Estimated by a model fitted to DFT

When orthorhombic BaBr2 (100) on top of cubic Tl2PtCl6 (100) is calculated with ML-r²SCAN+rVV10, the work of separation is 0.19 J/m². When B2 TbMg (100) on top of tetragonal Ta2Si (211) is calculated with ML-r²SCAN+rVV10, the work of separation is 3.06 J/m².